Estimates from a network trained on simulations for known or invented materials (not first-principles results):

1. R-3m Ge4As2Te7(0001) on I41/a CaMoO4(001): ML-r2SCAN+rVV10 with HSE06 band edges valence band offset of Ge4As2Te7 with respect to CaMoO4 3.85 eV
2. BaSi6 contact to GaP(110): ML-r2SCAN with HSE06 band edges (remark: this method failed a lab check) n-type SBH 1.30 eV
3. a-SiO2/a-HfO2 (Tb oxide layer, 10.9×10¹⁴ cations cm⁻²): ML-r²SCAN (remark: a learned potential made the glass; this method failed a lab check; the HfO2 is largely crystalline) gate threshold voltage shift -0.410 V
4. amorphous SiO2/HfO2 with an oxide layer of 75% Yb and 25% Lu: ML-r²SCAN (remark: a learned potential made the glass; this method failed a lab check; the HfO2 is largely crystalline) gate threshold voltage shift -0.262 V
5. non-crystalline GaGeAlOx (Ga:Ge:Al = 74:19:7): ML-r2SCAN+rVV10 (remark: a learned potential made the glass) ΔE_form -2.02 eV per atom
6. Sr4La3NbO11 (Pm): ML-r²SCAN high-frequency dielectric constant 4.05
7. Hf2Si on AlN(0001): ML-r2SCAN with HSE06 band edges (remark: this method failed a lab check) n-type SBH 2.48 eV
8. KLuNiO3 (Cmcm): ML-r2SCAN+U effective mass (holes) 3.12 m_e